Surrogate-model predictions for known or invented materials.

ML-r²SCAN on a learned potential's paths predicts that Pd vacancy migration in Pd20Pt3B6 (space group Fm-3m, no. 225) (path: the easiest) has a diffusion barrier of 1.0 eV.
ML-r²SCAN on a learned potential's paths predicts that diffusion of interstitial Mg in Sr4MgAg3 (space group Pmm2, no. 25) (path: the easiest) has a diffusion barrier of 0.3 eV.
ML-r²SCAN on a learned potential's paths predicts that Y vacancy migration in YHgSn (space group P63mc, no. 186) (path: the easiest) has a diffusion barrier of 2.0 eV.
ML-HSE06 on a learned potential's paths predicts that Cr vacancy migration in Na2Cr2HfS6 (space group C2/m, no. 12) (ion charge: 1, path: the easiest) has a diffusion barrier of 1.7 eV.
ML-HSE06 on a learned potential's paths predicts that diffusion of interstitial Si in Sb2Si3S6 (space group P-1, no. 2) (ion charge: 2, path: the easiest) has a diffusion barrier of 0.8 eV.
ML-r²SCAN on a learned potential's paths gives Ba vacancy migration in BaPbO3 (space group Pm-3m, no. 221) (ion charge: 2, path: the easiest) a diffusion barrier of 3.3 eV.
ML-r²SCAN on a learned potential's paths predicts that Zn migration by the vacancy mechanism in BiZn2O2(PaO4) (space group Pnma) (charge: 2, path: the easiest) has a diffusion barrier of 1.5 eV.
ML-HSE06 on a learned potential's paths gives Ca vacancy migration in Ca2TiO4 (space group P21/c, no. 14) (ion charge: 2, path: the easiest) a diffusion barrier of 1.2 eV.
ML-r²SCAN on a learned potential's paths gives diffusion of interstitial Al in Y5Al3Ge4 (space group P4/mbm, no. 127) (path: the easiest) a diffusion barrier of 0.6 eV.
ML-r²SCAN+U on a learned potential's paths gives O vacancy migration in RhMgO3 (space group Pnma, no. 62) (ion charge: -2, path: the easiest) a diffusion barrier of 1.2 eV.
ML-HSE06 on a learned potential's paths gives Ga migration by the vacancy mechanism in LiGa(CO3)2 (space group R-3) (charge: 2, path: the easiest) a diffusion barrier of 1.9 eV.
ML-r²SCAN on a learned potential's paths predicts that diffusion of interstitial Cu in Cu2GeS3 (space group Cmc21, no. 36) (ion charge: 1, path: the easiest) has a diffusion barrier of 0.1 eV.